## TaHf₄N₅ (space group P4̄m2)
ML-r2SCAN meta-GGA results
predicted band gap: 0.00 eV

## NiCr₂Er₄O₉ (space group Pbcm)
ML-HSE06 with spin-orbit coupling where it matters, averaged at 300 K, over all directions results
mean hole mass in HSE06: 5.5 mₑ